{"formula": "Cs2AgAu3Cl8", "sg": "C2/c", "xc": "ML-r2SCAN+SOC", "SOC-induced spin-splitting parameter α (conduction band) [eV Å]": 0.0000}
{"formula": "K5OBrCl2", "sg": "Immm", "xc": "ML-r2SCAN+SOC", "SOC-induced spin-splitting parameter α (conduction band) [eV Å]": 0.0000}
{"formula": "Cd2SrK2Se4", "sg": "C2/m", "xc": "ML-r2SCAN+SOC", "SOC-induced spin-splitting parameter α (conduction band) [eV Å]": 0.0000}
{"formula": "Sn2InAgO6", "sg": "C2/c", "xc": "ML-r2SCAN+SOC", "SOC-induced spin-splitting parameter α (conduction band) [eV Å]": 0.0000}
{"formula": "ZnHgPF", "sg": "P4/nmm", "xc": "ML-r2SCAN+SOC", "SOC-induced spin-splitting parameter α (conduction band) [eV Å]": 0.0000}
{"formula": "Cs3Rb3HBr3Cl2", "sg": "Cm", "xc": "ML-r2SCAN+SOC", "SOC-induced spin-splitting parameter α (conduction band) [eV Å]": 0.0674}
{"formula": "Ba10Mg3U5Zn2O30", "sg": "Fm-3m", "xc": "ML-r2SCAN+SOC", "SOC-induced spin-splitting parameter α (conduction band) [eV Å]": 0.0000}
{"formula": "C18H26", "sg": "P-1", "xc": "ML-r2SCAN+SOC", "SOC-induced spin-splitting parameter α (conduction band) [eV Å]": 0.0000}
{"formula": "NaC5N7", "sg": "P21/c", "xc": "ML-r2SCAN+SOC", "SOC-induced spin-splitting parameter α (conduction band) [eV Å]": 0.0000}
{"formula": "NbTeSeI2", "sg": "P-1", "xc": "ML-r2SCAN+SOC", "SOC-induced spin-splitting parameter α (conduction band) [eV Å]": 0.0000}
{"formula": "In4HgAs4Se", "sg": "R3m", "xc": "ML-r2SCAN+SOC", "SOC-induced spin-splitting parameter α (conduction band) [eV Å]": 0.4163}
{"formula": "Ni2In-type SrH2", "xc": "ML-r2SCAN+SOC", "SOC-induced spin-splitting parameter α (conduction band) [eV Å]": 0.0000}
{"formula": "RbNaMgO2", "sg": "P1", "xc": "ML-r2SCAN+SOC", "SOC-induced spin-splitting parameter α (conduction band) [eV Å]": 0.0565}
{"formula": "InTl3F4", "sg": "I4/mmm", "xc": "ML-r2SCAN+SOC", "SOC-induced spin-splitting parameter α (conduction band) [eV Å]": 0.0000}
{"formula": "C12H16Cl2O2", "sg": "P21/c", "xc": "ML-r2SCAN+SOC", "SOC-induced spin-splitting parameter α (conduction band) [eV Å]": 0.0000}
{"formula": "Hf2FeS4", "sg": "Cm", "xc": "ML-r2SCAN+SOC", "SOC-induced spin-splitting parameter α (conduction band) [eV Å]": 0.2168}